Surrogate-model predictions for materials that may not exist

We ran ML-r2SCAN on amorphous 26.6La₂O₃-36.7HfO₂-30.4TiO₂-6.3SrO (mol%) (remark: a learned potential made the glass) and found that its static dielectric constant is 22.2.
When amorphous Pb62Hf20Ti12La6 oxide is calculated with ML-r2SCAN+rVV10 (remark: a learned potential made the glass), the Young's modulus is 46.7 GPa.